Estimated by a model fitted to DFT

## copper(111) (Fm-3m) grown on Ta4AlC3(0001) (P6_3/mmc)
estimated r²SCAN+rVV10 results
W_sep: 4.2 J/m2